Properties predicted by machine learning (not calculations)

We ran ML-r²SCAN+U on Li2MnNb2O5 (R3m) and found that its elastic stiffness C44 is 35 GPa.
We ran ML-r²SCAN+rVV10 on SrPtSnTe (Cmcm) and found that its elastic stiffness C44 is 18 GPa.
When BaSr8Cd7C16O48 (P2_1) is calculated with ML-r2SCAN, the elastic stiffness C44 is 27 GPa.
We ran ML-r2SCAN on Sc8PdIn2 (I4/mmm) and found that its elastic stiffness C44 is 45 GPa.
We ran ML-r2SCAN on LaPdAs (P6_3/mmc) and found that its elastic stiffness C44 is 42 GPa.
When Y3Bi2As (P-3m1) is calculated with ML-r²SCAN+rVV10, the elastic stiffness C44 is 57 GPa.
When Ti4Nb2V3Cr6Si5 (C2/m) is calculated with ML-r2SCAN, the elastic stiffness C44 is 111 GPa.
When CaIr4Zn8 (I4/mmm) is calculated with ML-r2SCAN, the elastic stiffness C44 is 54 GPa.